At the ML-r2SCAN+U level, Cr2V2NbTaO9 (space group P2_1/m, #11) shows a K0 of 193 GPa.
According to ML-r2SCAN, ZnMg2 (space group Pnma, #62) has a K0 of 48.4 GPa.
At the ML-r2SCAN level, Pd9Ag6Cu3Nb3TiMg2 (space group C2, #5) shows a K0 of 147 GPa.
At the ML-r2SCAN level, Li12BTi5Zr6O29 (space group Cmm2, #35) shows a K0 of 130 GPa.